Task: estimate the ML-r2SCAN+rVV10 with HSE06 band edges result for SnSb2Te4 (0001) on a ZnGeAs2 (110) substrate.
Answer: VBO (film relative to the substrate) 0.1 eV

Q: What does ML-r²SCAN give for RbKSn2As2 (P3m1)?
A: The optical dielectric constant calculated with r2SCAN is 9.

Q: What does ML-r²SCAN give for Ir3Cr2Ti (#13)?
A: The enthalpy of formation is -0.5 eV/atom.

Q: What does ML-r2SCAN with HSE06 band edges give for NbCr2 on Cd2SeTe(110) (remark: this method failed a lab check)?
A: The Ec − EF at the interface is -0.3 eV.

Q: What does ML-HSE06 + SOC give for the interface of Zn0.5Cd0.5S with GaAs0.5625P0.4375, coherently strained to (001)-oriented InP (remark: this method failed a lab check)?
A: The CBO (second layer relative to the first layer) is 0.2 eV.

Task: estimate the ML-r2SCAN and r2SCAN+rVV10 result for HgInAlTe3Se (P1).
Answer: static dielectric constant 13

Q: What does ML-HSE06 + SOC give for the interface of Al0.875Ga0.125P with Al0.9375Ga0.0625As0.375P0.625, coherently strained to (001)-oriented GaAs (remark: this method failed a lab check)?
A: The CBO (second layer relative to the first layer) is 0.1 eV.

Q: What does ML-r2SCAN+rVV10 with HSE06 band edges give for Cu3NbS4 (110) on a PbSe (110) substrate?
A: The VBO (film relative to the substrate) is -0.7 eV.